The numbers that follow are not calculations or measurements: all are machine-learned estimates of what the specified method would give. Some random noise has been added.

For Co at an interstitial site at the interface of SiGe (001) with an overlayer of LuSi (CrB type) (remark: an idealized interface), the bulk-to-interface transfer energy (dopant energy at the best interface site minus that in the semiconductor) at the estimated DFT (r2SCAN) level of theory is -1.4 eV.
Method: estimated hybrid DFT (HSE06); property: binding energy (positive if they attract) (between neutral defects); structure: Cl on Si's site next to interstitial Sc in diamond cubic Si (Fd-3m); value: 2.2 eV.
The total complex binding energy (summed formation energies of the neutral constituents minus that of the neutral cluster) that estimated hybrid DFT (HSE06) assigns to the Be3SnV complex in diamond-cubic germanium (Fd-3m, No. 227) is 1.9 eV.
If estimated hybrid DFT (HSE06) is used for Cu on Ti's site next to interstitial O in rutile TiO2 (P42/mnm), the resulting binding energy (positive if they attract) (between neutral defects) is 0.0 eV.
The estimated hybrid DFT (HSE06) value of the binding energy of the complex for neutral defects (positive if bound) for a S–Fe defect pair (S_Ge–Fe_i) in zinc blende Si0.5Ge0.5 (F-43m, chemically ordered alloy) is about 1.7 eV.
Within the estimated hybrid DFT (HSE06) approximation, the binding energy of the complex (neutral defects, positive means attraction) for a vacancy of O next to In on Hf's site in monoclinic HfO2 (P21/c) takes the value 3.76 eV.
Note that the estimated DFT (r2SCAN) relaxed work of adhesion for a layer of Sn (100) on a substrate of RuSi (110) with H at 0.62 monolayer coverage sandwiched between them (remark: not checked against measurements) is 0.4 J m⁻².
In estimated DFT (r2SCAN), the segregation energy per atom (most stable interface position minus a position inside the semiconductor) associated with a substitutional Se atom at an interface site in the HfNi2Si2/Si (001) stack (remark: an idealized interface) is -2.1 eV.
This section concerns the Wᵢ-V(O) associate in tetragonal SnO, whose pairing energy for neutral pair from neutral constituents (energy released on pairing) in estimated hybrid DFT (HSE06) is 0.4 eV.
